Approximate values from a learned model for known or invented materials (not calculations):

## Mg3HN3 (P4/mmm)
ML-DFT-HSE06 results
predicted VBM–CBM gap: 1.6 eV